Learned estimates of DFT results for known or invented materials

crystal  space group  method  effective mass of a hole (m*h) [mₑ]
tetragonal In2NpY2Ge2S12  P-42m  ML-r2SCAN+rVV10  5
rhombohedral RbFrI2  R-3m  ML-r2SCAN+rVV10  2.8